ML-r2SCAN meta-GGA predicts that a-CoNiTa (atomic ratio Co:Ni:Ta = 45:45:10) (remark: a learned potential made the glass) has a density of 10.30 g/cm³.